Estimates, from a fitted model

# ML-estimated band gap [eV]; ML-estimated Debye temperature θ_D [kelvin]; ML-estimated formation enthalpy [eV/atom]; ML-estimated low-frequency dielectric constant
SnSe0.8S0.2: 0.90 194 -0.47 33.7
Cm IrSi3Bi3: 0.34 224 -0.12 27.0
scandium arsenate (ScAsO4): 5.57 584 -2.58 12.2
KGaP2S6: 3.25 218 -0.75 8.9
TiSe3O8: 3.56 335 -1.46 33.6
Sr2B6O11: 6.98 510 -2.93 6.7
Ta2NdRbO7: 3.89 359 -3.18 41.7
Na0.1089Au0.0011H0.15MnS2.05: 1.51 299 -0.70 13.1
Mg3Ge5Ag6S12Se4: 2.39 227 -0.60 9.4
Sr0.94Pb0.06IrO3: 0.37 337 -1.84 17.8
Cd0.4Zn0.6Se: 2.18 227 -0.80 9.4
Bi3Cd2Er3S11: 1.45 227 -1.13 34.9
ZrIn2ZnSe6: 1.58 201 -0.93 16.7
Ar0.8Cd0.2: 6.40 104 -0.15 4.51
Ba5B3BrO9: 4.99 282 -3.05 10.2
CdY2Rb4SiSe8: 2.53 180 -1.49 9.8
ZnBe3Se2Cl4: 4.65 251 -1.40 6.2
SrTi2O10P2: 3.28 542 -3.03 18.1
CaTmI5: 3.93 120 -1.65 6.8
Na2O5Zr2: 5.02 500 -3.16 17.6
Sr3Cr0.06Fe2Te0.94O9: 2.42 455 -2.40 21.6
Ge0.7Sn0.3Se: 1.00 203 -0.34 28.7
La0.97Tb0.03B5IO11 (P2_1/c, no. 14): 4.52 394 -2.58 6.4
AgSe2: 0.94 186 -0.08 14.9